# A fitted model's guesses

ML-r²SCAN predicts that a neutral Bi monovacancy (V_Bi) in BaBi₂O₄ [P-1] (Bi-rich limit) has a defect formation enthalpy ΔHf of 4.70 eV.
ML-r²SCAN gives a neutral N monovacancy (V_N) in Ba₉Cr₃N₁₀Sc₃ [Pma2] (N-rich limit) a defect formation enthalpy ΔHf of 2.74 eV.
ML-r²SCAN gives a neutral Ca monovacancy (V_Ca) in B₆CaO₁₂Ra₂ [R-3] (Ca-rich limit) a defect formation enthalpy ΔHf of 12.05 eV.
ML-r²SCAN gives a neutral Zn monovacancy (V_Zn) in RuSc₃Zn₂ [Cmmm] (Zn-rich limit) a defect formation enthalpy ΔHf of 1.60 eV.
ML-r²SCAN+U predicts that a neutral O monovacancy (V_O) in Hf₂Li₆O₂₀SrTi₆ [P1] (O-rich limit) has a defect formation enthalpy ΔHf of 5.53 eV.
ML-r²SCAN predicts that a neutral Sn monovacancy (V_Sn) in NSn₃Zn [C2] (Sn-rich limit) has a defect formation enthalpy ΔHf of 0.67 eV.
ML-r²SCAN+rVV10 predicts that a neutral Mg monovacancy (V_Mg) in Ga₂MgS₂Se₂ [R-3m] (Mg-rich limit) has a defect formation enthalpy ΔHf of 6.03 eV.
ML-r²SCAN predicts that a neutral Pa monovacancy (V_Pa) in GeLiPaS₄ [Imma] (Pa-rich limit) has a defect formation enthalpy ΔHf of 7.37 eV.
ML-r²SCAN gives a neutral Sb monovacancy (V_Sb) in BaIr₂Sb₂ [P2₁/m] (Sb-rich limit) a defect formation enthalpy ΔHf of 2.28 eV.
ML-r²SCAN predicts that a neutral N vacancy in Ca2MgMo3N6 [R3m] (N-rich) has a defect formation enthalpy ΔHf of 2.71 eV.
ML-r²SCAN gives a neutral Mn monovacancy (V_Mn) in MnPbPd₂ [Fm-3m] (Mn-rich limit) a defect formation enthalpy ΔHf of 0.90 eV.
ML-r²SCAN+rVV10 predicts that a neutral Mn monovacancy (V_Mn) in Ga₂Mn₂Se₅ [P-3m1] (Mn-rich limit) has a defect formation enthalpy ΔHf of 1.58 eV.
ML-r²SCAN+rVV10 gives a neutral O monovacancy (V_O) in HfO₃Sn [R-3] (O-rich limit) a defect formation enthalpy ΔHf of 5.96 eV.
ML-r²SCAN predicts that a neutral O monovacancy (V_O) in Ga₁₃Li₈O₃₂ [R32] (O-rich limit) has a defect formation enthalpy ΔHf of -0.44 eV.
ML-r²SCAN+rVV10 predicts that a neutral N monovacancy (V_N) in CsN₄TaW [P-3m1] (N-rich limit) has a defect formation enthalpy ΔHf of 3.04 eV.
ML-r²SCAN gives a neutral Te monovacancy (V_Te) in AgIn₂LiTe₄ [P222₁] (Te-rich limit) a defect formation enthalpy ΔHf of 2.00 eV.